Learned estimates of DFT results for known or invented materials:

ML-hybrid DFT (HSE06) run on CrO2Br2 in P21/c finished: electronic permittivity = 3.85
ML-hybrid DFT (HSE06) run on a-Te0.79Ge0.21 (remark: a learned potential made the glass) finished: estimated gap without tail states = 1.24 eV
ML-DFT (r2SCAN) run on Ba8CaPdAu in C2/m finished: formation energy = -0.25 eV/atom
ML-DFT (r2SCAN) run on Ir5Si in #65, (010) surface finished: surface energy = 2.32 J/m2